Learned estimates of DFT results for known or invented materials.

We ran ML-r2SCAN+rVV10 on P6_3/mmc MgMoN2(10-12) on a P4/mmm TiAlN2(001) [rock salt (100)] substrate (remark: this method failed a lab check) and found that its W_sep is 2.93 J m⁻².

When CaSrAs4O8 (No. 4) is calculated with ML-r2SCAN+U, the electron effective mass is 2.19 m₀.

We ran an ML model of a dielectric-dependent hybrid + spin-orbit coupling on a β-Al1.25In0.25Ga0.5O3/β-(AlxGa1−x)2O3 (x = 0.375) heterostructure, strained to β-Al0.75Ga1.25O3 (−201) (remark: this method failed a lab check) and found that its electron barrier from β-Al1.25In0.25Ga0.5O3 into β-Al0.75Ga1.25O3 is -0.16 eV.

We ran ML-r²SCAN on Ag6AuZn (Amm2) and found that its intraband plasma frequency is 7.79 eV.